Predictions of a model fitted to DFT for real and hypothetical materials.

melt-quenched amorphous Si-Hf-O-N (cation ratio Si:Hf = 51:49, N/(N+O) = 0.42) by ML-r²SCAN+rVV10 (remark: a learned potential made the glass) → Young modulus 144 GPa
(010)-oriented Ba₃As₁₄ surface (space group P2₁/c), from the bulk band edges by ML-HSE06 → ionisation energy 4.79 eV